Surrogate-model predictions for possibly hypothetical materials (not first-principles results):

ML-r2SCAN meta-GGA gives the Pt3Y/HfO2 interface (remark: a learned potential made the glass) a unrelaxed work of separation of 2.53 J/m².